Properties predicted by machine learning for possibly hypothetical materials.

## Pd(001)/V₂O₅(001) stack
ML-r2SCAN+rVV10 with HSE06 band edges results
ΦBn: 0.5 eV

## amorphous Ga50Te23Si27
ML-r2SCAN+rVV10 results
remark: a learned potential made the glass
E_form: 0.0 eV per atom

## BaAl₂Se₄ (I-4)
ML-GW (G0W0 from HSE06) results
estimated E_gap: 4.9 eV

## SrHo₂Te₄ (R-3m), (0001)-oriented surface, from the bulk band edges
ML-r²SCAN results
remark: 4f levels left out
VBM depth below vacuum: 5.9 eV

## amorphous tin indium zinc oxide (Sn₀.₄₄In₀.₃₇Zn₀.₁₉O₁.₆₂₅)
ML-r²SCAN results
remark: a learned potential made the glass
static dielectric constant: 15

## KBa₂VO₅ (I4/mcm)
ML-r²SCAN results
optical dielectric constant: 3.7

## W–Au–Mg metallic glass (66 at.% W, 29 at.% Au and 5 at.% Mg)
ML-r²SCAN results
remark: a learned potential made the glass; the modulus is about 15% above a fully relaxed glass's
Young's modulus: 150 GPa

## Lu₂Ge₂O₇ (Fd-3m)
ML-HSE results
static dielectric constant κ: 18